Q: What does ML-HSE06 give for Ti<sub>2</sub>Cr<sub>3</sub>TeO<sub>16</sub> (No. 2)?
A: The predicted energy gap is 3.33 eV.

Task: estimate the ML-HSE06 result for HfDy<sub>3</sub>As<sub>2</sub>F<sub>7</sub> (No. 194) (remark: 4f levels left out).
Answer: predicted energy gap 0.73 eV

Q: What does ML-HSE06 give for MnGdCsS<sub>3</sub> (No. 63)?
A: The predicted energy gap is 3.16 eV.

Q: What does ML-HSE06 give for Tl<sub>2</sub>CaBa<sub>3</sub>O<sub>9</sub> (No. 15)?
A: The predicted energy gap is 2.40 eV.

Task: estimate the ML-GW (G₀W₀@r²SCAN) result for HfCrCuS<sub>4</sub> (No. 3).
Answer: predicted energy gap 1.24 eV

Task: estimate the ML-HSE06 result for SmCaSbS<sub>3</sub> (No. 62) (remark: 4f levels left out).
Answer: predicted energy gap 0.80 eV

Q: What does ML-HSE06 give for PbCuPuS3 (P21/m)?
A: The predicted energy gap is 1.60 eV.

Task: estimate the ML-HSE06 result for CsAgGeSe3 (P2221).
Answer: predicted energy gap 2.06 eV

Q: What does ML-HSE06 give for MnCo<sub>2</sub>Br<sub>6</sub> (No. 156)?
A: The predicted energy gap is 3.40 eV.

Task: estimate the ML-HSE06 result for SnMg<sub>4</sub>O<sub>5</sub> (No. 139).
Answer: predicted energy gap 0.87 eV

Task: estimate the ML-GW (G₀W₀@r²SCAN) result for ScYGe<sub>2</sub>S<sub>6</sub> (No. 12).
Answer: predicted energy gap 2.85 eV

Q: What does ML-HSE06 give for Y<sub>5</sub>AsN<sub>3</sub> (No. 8)?
A: The predicted energy gap is 0.00 eV.

Task: estimate the ML-HSE06 result for Pd<sub>5</sub>MgSe (No. 123).
Answer: predicted energy gap 0.00 eV

Task: estimate the ML-HSE06 result for Sc<sub>6</sub>K<sub>9</sub>As<sub>7</sub>Se<sub>24</sub> (No. 12).
Answer: predicted energy gap 1.86 eV

Q: What does ML-HSE06 give for InAl2Sb3 (P3m1)?
A: The predicted energy gap is 1.29 eV.

Task: estimate the ML-HSE06 result for VTh<sub>2</sub>Te<sub>2</sub>S<sub>4</sub> (No. 160).
Answer: predicted energy gap 0.43 eV

Q: What does ML-GW (G₀W₀@r²SCAN) give for K<sub>5</sub>P<sub>8</sub> (No. 12)?
A: The predicted energy gap is 2.68 eV.

Task: estimate the ML-HSE06 result for Y<sub>4</sub>As<sub>2</sub>Se<sub>3</sub> (No. 164).
Answer: predicted energy gap 1.12 eV

Q: What does ML-G0W0 with spin-orbit coupling give for CdBe3S4 (R3m)?
A: The predicted energy gap is 3.66 eV.

Task: estimate the ML-HSE06 result for TaCuSr<sub>2</sub>O<sub>6</sub> (No. 8).
Answer: predicted energy gap 1.91 eV

Q: What does ML-HSE06 give for HgLi<sub>2</sub>S<sub>2</sub> (No. 139)?
A: The predicted energy gap is 2.74 eV.

Task: estimate the ML-HSE06 result for Rb<sub>6</sub>U<sub>5</sub>O<sub>28</sub>As<sub>4</sub> (No. 2).
Answer: predicted energy gap 4.06 eV

Q: What does ML-G0W0 with spin-orbit coupling give for NaAgBr2 (C2)?
A: The predicted energy gap is 3.99 eV.

Task: estimate the ML-HSE06 result for thallium tetrafluoroaluminate (No. 123).
Answer: predicted energy gap 5.32 eV